Estimated by a model fitted to DFT

ML-r2SCAN+rVV10 run on orthorhombic BaPd(010) on top of cubic YNiBi(110) (remark: this method failed a lab check: work of separation) finished: work of separation = 1.17 J/m²
ML-r2SCAN+rVV10 run on AlB2-type ThNi2(10-10) on top of tetragonal AgInSe2(101) (remark: this method failed a lab check: work of separation) finished: work of separation = 2.15 J/m²
ML-r2SCAN+rVV10 run on β-W(111) on top of rhombohedral KNdS2(0001) (remark: this method failed a lab check: work of separation) finished: work of separation = 0.64 J/m²
ML-r2SCAN+rVV10 run on P4/mbm YB4(110) on Cmcm Pd3Te2(021) finished: work of separation = 2.9 J/m²
ML-r2SCAN+rVV10 run on CrB-type TaB(111) on top of orthorhombic PdGe(011) finished: work of separation = 2.97 J/m²
ML-r2SCAN+rVV10 run on tetragonal Ta3B2(110) on top of hexagonal CdS(10-10) (remark: this method failed a lab check: work of separation) finished: work of separation = 2.25 J/m²
ML-r2SCAN+rVV10 run on Cmcm YGe3(010) on Fm-3m Pd(110) finished: work of separation = 4.59 J/m²
ML-r2SCAN+rVV10 run on hexagonal Ti(10-11) on top of cubic NdB6(111) finished: work of separation = 3.72 J/m²
ML-r2SCAN+rVV10 run on BeAl2O4(101) with a La(111) overlayer (remark: this method failed a lab check: a work of adhesion's change between two substrates) finished: work of separation = 1.76 J/m²
ML-r2SCAN+rVV10 run on SrHfO3(001) with a Na(110) overlayer (remark: this method failed a lab check: a work of adhesion's change between two substrates) finished: work of separation = 0.71 J/m²
ML-r2SCAN+rVV10 run on I4/m Ti5Te4(100) on Fm-3m LaS(100) finished: work of separation = 0.51 J/m²
ML-r2SCAN+rVV10 run on TiC(001) with a Mo(110) overlayer (remark: this method has passed no lab check, and failed one on pairs that react) finished: work of separation = 3.9 J/m²
ML-r2SCAN+rVV10 run on orthorhombic BiTi8O7(010) on top of tetragonal Sn(100) finished: work of separation = 1.12 J/m²
ML-r2SCAN+rVV10 run on Fm-3m YPo(100) on Pnma BaH2(011) (remark: this method failed a lab check: work of separation) finished: work of separation = 0.8 J/m²
ML-r2SCAN+rVV10 run on orthorhombic Co2Si(101) on top of cubic SrMg(110) finished: work of separation = 2.58 J/m²
ML-r2SCAN+rVV10 run on hexagonal Zr(10-11) on top of cubic PdCu3(100) finished: work of separation = 3.93 J/m²